Ba3Cu3Co4O12 in I4/mcm | ML-r2SCAN | m_h* 5.3 m_0
CuPd(110) in contact with CaWO4(001) | ML-r2SCAN+rVV10 (remark: this method failed a lab check) | work of separation 0.68 J/m2
monoclinic Sr3Pd4Sn7 (20-1) in C2/m | ML-r2SCAN | E_vac − E_F 3.66 eV
amorphous Sc50Ca21Ti20P9 oxide | ML-r2SCAN+rVV10 (remark: a learned potential made the glass) | density 3.55 g/cm^3
R-3m As(0001) on Pm-3m BaZrO3(110) | ML-r2SCAN+rVV10 (remark: this method failed a lab check) | work of separation 0.40 J/m2
Ti2InN(0001)/LaCuOSe(102) | ML-r2SCAN+rVV10 with HSE06 band edges (remark: this method failed a lab check) | Φ_Bn 0.94 eV
Ni3Sn4(100)/Cu2O(111) | ML-r2SCAN+rVV10 with HSE06 band edges (remark: this method failed a lab check) | Φ_Bn 0.83 eV
monoclinic AgW23N48 in C2 | ML-r2SCAN | rigidity modulus 33.2 GPa
P21/m V2O5(001) on Pm-3m BaSnO3(100) | ML-r2SCAN+rVV10 (remark: this method failed a lab check) | work of separation 0.54 J/m2
In(110)/ZnTe(110) junction | ML-r2SCAN+rVV10 (remark: this method failed a lab check) | work of separation 0.49 J/m2
amorphous SiO2/HfO2 gate stack with 75% Ce–25% Be oxide dipole layer | ML-r2SCAN (remark: a learned potential made the glass; this method failed a lab check; the HfO2 is largely crystalline) | Vth change -0.424 V
PbTiO3–PbHf0.5Ti0.5O3 heterointerface, strained to BaSnO3 (001) | an ML model of a dielectric-dependent hybrid + SOC (remark: this method failed a lab check) | CBO (PbHf0.5Ti0.5O3 relative to PbTiO3) 0.78 eV